{"compound": "ScMgON glass (37.3 at.% Sc, 8.2 at.% Mg, 35.5 at.% O and 19.1 at.% N)", "method": "ML-r2SCAN with HSE06's shift", "remark": "a learned potential made the glass; this method failed a lab check", "RI at 633 nm": 2.305}
{"compound": "Na2Ba2O3", "space_group": "P63/mmc", "method": "ML-r2SCAN + spin-orbit coupling", "SOC-induced valence-band spin splitting [meV]": 0.00}